A fitted model's guesses for real and hypothetical materials

Compound, Theory, Remark, Work of separation [J/m²]
bilayer of TiTe5, ML-r²SCAN+rVV10, this method failed a lab check, 0.291
bilayer OsOI2, ML-r²SCAN+rVV10, this method failed a lab check, 0.296
bilayer of VIrTe4, ML-r²SCAN+rVV10, this method failed a lab check, 0.413
bilayer of WFeCl5, ML-r²SCAN+rVV10, this method failed a lab check, 0.214
bilayer of TaTiTe3, ML-r²SCAN+rVV10, this method failed a lab check, 0.348
two-layer 1T-Nb2CS2, ML-r²SCAN+rVV10, this method failed a lab check, 0.393
bilayer of CaCl2(H2O)2, ML-r²SCAN+rVV10, this method failed a lab check, 0.410
bilayer SnPHO3, ML-r²SCAN+rVV10, this method failed a lab check, 0.320
bilayer of NbMoS4, ML-r²SCAN+rVV10, this method failed a lab check, 0.379
bilayer of CdTiCl4, ML-r²SCAN+rVV10, this method failed a lab check, 0.211
bilayer HfBTe, ML-r²SCAN+rVV10, this method failed a lab check, 0.382
bilayer of TaReTe4, ML-r²SCAN+rVV10, this method failed a lab check, 0.347
bilayer of V2Se3, ML-r²SCAN+rVV10, this method failed a lab check, 0.344
bilayer of Ta4Cu2PdSe12, ML-r²SCAN+rVV10, this method failed a lab check, 0.340
BL CrBr3 (SG #12), ML-r²SCAN+rVV10, this method failed a lab check, 0.202
bilayer of GeO, ML-r²SCAN+rVV10, this method failed a lab check, 0.439
bilayer of ThTe3, ML-r²SCAN+rVV10, this method failed a lab check, 0.294
bilayer of Mg3Sn2O5(OH)4, ML-r²SCAN+rVV10, this method failed a lab check, 0.480
BL HfNBr (SG #59), ML-r²SCAN+rVV10, this method failed a lab check, 0.254
bilayer of TaCoAs2, ML-r²SCAN+rVV10, this method failed a lab check, 0.416
bilayer of InSiSe3, ML-r²SCAN+rVV10, this method failed a lab check, 0.251
bilayer of Ta2MoSe7, ML-r²SCAN+rVV10, this method failed a lab check, 0.351
bilayer of V2PdS6, ML-r²SCAN+rVV10, this method failed a lab check, 0.368
bilayer of ThS2, ML-r²SCAN+rVV10, this method failed a lab check, 0.353